Estimated by a model fitted to DFT

When the In_Al-Li_Al pair in wurtzite AlN (P63mc) is calculated with ML-estimated HSE06, the binding energy of the 0 complex is 0.08 eV.

When the As monovacancy paired with Nb at a site normally held by Ga at nearest-neighbour distance in ZB GaAs is calculated with surrogate HSE06 (remark: shallow levels aren't counted), the location of ε(+1/0) above the valence band edge is 0.65 eV.

When Sr(Al) diffusing via V(Al) in charge state -4 in α-Al2O3 is calculated with ML-HSE06, the hopping barrier for long-range diffusion is 2.64 eV.

We ran ML-predicted HSE06 on the B_Zr-Sr_Zr complex in monoclinic ZrO2 and found that its neutral-state association energy is 1.81 eV.

When the nearest-neighbour configuration of the Cl_Si substitutional defect and an extra Co atom between lattice sites in diamond cubic Si (Fd-3m) is calculated with surrogate HSE06, the binding energy when E_F lies at the conduction band's bottom is 1.33 eV.

We ran ML-HSE06 on the Nb-on-Cu substitution and the Y-on-Cu substitution side by side in Cu2O (Pn-3m) and found that its complex binding energy with E_F at the valence band's top is -1.69 eV.

When the Hf_Mo-V_Mo complex in molybdenite (MoS2) (P63/mmc) is calculated with estimated HSE06, the binding energy (positive if they attract) (between neutral defects) is 1.09 eV.

When Ti substituting for W immediately neighbouring a single Re atom replacing W in 2H-WSe2 is calculated with ML-HSE06 (remark: shallow levels aren't counted), the ε(0/-1) above the valence band maximum is 0.28 eV.

When N atom at an interstitial site with charge -3 in HfO2 (monoclinic) is calculated with surrogate HSE06, the migration barrier is 2.31 eV.

We ran ML-HSE06 on substitutional N on the O site and As substituting for Zn side by side in InGaZnO4 (P2/m) (an ordered alloy) (remark: shallow levels aren't counted) and found that its ε(+1/0) referenced to the valence band edge is 2.48 eV.

We ran ML-predicted HSE06 on the B-on-Zn substitution directly beside the O interstitial in zincite (ZnO) and found that its complex binding energy, B_Zn(+1) + O_i(+1) → B_Zn–O_i(+2) is 0.29 eV.

When Se_O with a neighbouring V_O in charge state +2 in tetragonal SrTiO3 is calculated with ML-predicted r2SCAN, the long-range migration barrier is 1.88 eV.

When a K interstitial beside substitutional Zn on the Sn sublattice in rutile SnO2 is calculated with ML-HSE06, the binding energy (positive if they attract) (Zn_Sn(-2) + K_i(+1) → Zn_Sn–K_i(-1)) is 1.38 eV.

When C at the Al position paired with vanadium at an interstitial site in rhombohedral LaAlO3 is calculated with ML-HSE, the binding energy (positive if they attract) (C_Al(+1) + vanadium_i(0) → C_Al–vanadium_i(+1)) is 2 eV.

We ran estimated r2SCAN on interstitial Ge diffusion in InP (F-43m) (zinc-blende, charge +4) and found that its migration barrier is 1.9 eV.

We ran ML-HSE06 on the F-on-C substitution with Cd at a site normally held by C as its nearest neighbour in 4H-SiC (P63mc) and found that its Fermi-level-dependent binding energy at mid-gap is 2.62 eV.